Values estimated by a neural network for materials that may not exist (not calculations).

We ran ML-r2SCAN + SOC on C₈H₈F₆N₂O₄S₂ [#9] and found that its coefficient α of the SOC-induced valence-band spin splitting is 0.0444 eV Å.
We ran ML-DFT-HSE06 on Tb₃Si₂S₈Cl [#15] and found that its optical birefringence is 0.041.
We ran ML-r2SCAN with HSE06 band edges on a Li_Zn center in ZnNaP [#129] (remark: further charges may be stable) and found that its E_CBM - E(0/-) is 1.80 eV.
We ran ML-DFT-r2SCAN on OsCoRe₃ [#38] and found that its ωp,min is 3.23 eV.